Machine-learning estimates, not calculations

SiC in F-43m, vacancy-mediated Re_Si (V_Si partner), q = -1, 3C by estimated HSE06 → long-range migration barrier 4.54 eV